These calculated values have been blurred a little, so none is exact.

If approximate hybrid DFT (HSE06) is used for a defect pair of oxygen on a lattice site and oxygen on a lattice site in carbon (Fd3̄m, no. 227), the resulting binding energy E_b (positive if bound) for Fermi energy at mid-gap is 4.82 eV.
For the binding energy E_b (positive if bound) for neutral pair from neutral constituents for a defect pair of fluorine substituting for oxygen and an oxygen vacancy in cubic scandium oxide (Ia3̄, no. 206), the approximate hybrid DFT (HSE06) value is about 0.3 eV.
The approximate hybrid DFT (HSE06) data give the binding energy E_b (positive if bound) for neutral pair from neutral constituents for O on N's site next to Si on N's site in β-Si3N4 (P63/m) (remark: the host may rearrange around O_N(0)) as about 2.15 eV.
In the approximate r²SCAN+rVV10 description of the orthorhombic Cu₃AsS₄(010)/hexagonal ZnS(101̄0) [4H polytype] interface, the work of separation is 0.4 J m-2.
Within approximate DFT (r2SCAN), the grain-boundary segregation free energy ΔG_seg for I in Al at 500 K comes to about -1.8 eV.
We report the approximate r²SCAN+rVV10 work of separation for the cubic Co₂MnGe(110)/tetragonal InGaAs₂(100) [zincblende (110)] interface (remark: this method failed a lab check: work of separation) as 2.12 J m-2.
Next is substitutional Se on Si site 12 (5 Ti and 3 Si neighbors) in the film of the amorphous Ti₀.₅₀Si₀.₅₀/Si contact (sample 24), where approximate HSE06 + spin-orbit coupling puts the change in n-type Schottky barrier height at about 0.01 eV.
Modelling carbon substituting for oxygen in bixbyite indium oxide (Ia3̄, no. 206) (remark: C_O(+6) may not be converged) with approximate hybrid DFT (HSE06), one finds that the metastable (+6/+5) charge transition level above the VBM is 1.59 eV.
The approximate HSE06 + spin-orbit coupling valence-band edge of GaN above that of AlN for GaN/AlN, pseudomorphic on Al₀.₄₃₇₅Ga₀.₅₆₂₅N(101̄0) (remark: this method failed a lab check: barrier for holes) is about 1.2 eV.
Based on approximate hybrid DFT (HSE06), the binding energy E_b (positive if bound) for neutral pair from neutral constituents for a defect pair of germanium substituting for gallium and an oxygen vacancy in beta-gallium oxide (C2/m, no. 12) is estimated at 0.27 eV.
Note that the approximate DFT (r2SCAN) (+1/-1) charge transition level above the VBM for a defect pair of strontium substituting for hafnium and tantalum substituting for hafnium in ferroelectric orthorhombic hafnium oxide (remark: the host may rearrange around Sr_Hf–Ta_Hf(+1)) is about -0.15 eV.
If approximate hybrid DFT (HSE06) is used for a defect pair of carbon substituting for nitrogen and indium substituting for gallium in gallium nitride (remark: C_N–In_Ga(+5) may not be converged; the host may rearrange around C_N(+3)), the resulting binding energy E_b (positive if bound) for Fermi energy at the valence band edge is about 0.9 eV.
In approximate DFT (r2SCAN), the 3D migration energy barrier E_m associated with Sn migration by the vacancy mechanism in Ni (Fm-3m, fcc, on Ni's site, paired with a vacancy of Ni) is about 0.9 eV.
Modelling helium interstitial migration in rhombohedral yttrium oxyfluoride (R3̄m, no. 166, neutral charge state) with approximate DFT (r2SCAN), one finds that the migration barrier in the (0 0 1) plane is about 1.06 eV.
Method: approximate hybrid DFT (HSE06); property: binding energy E_b (positive if bound) for C_O (q = +2) + N_O (q = -1) → (C_O-N_O) (q = +1); structure: a defect pair of carbon substituting for oxygen and nitrogen substituting for oxygen in beta-gallium oxide (C2/m, no. 12) (remark: the host may rearrange around C_O(+2)); value: 2.56 eV.
For a vacancy of Mg next to interstitial H in MgO (Fm-3m), we find the approximate DFT (r2SCAN) metastable (-2/-3) charge transition level above the VBM to be about 5.96 eV.
For a system consisting of a defect pair of scandium substituting for hafnium and an oxygen vacancy in ferroelectric orthorhombic hafnium oxide, the approximate PBE0 metastable (-2/-3) charge transition level above the VBM is about 6.0 eV.
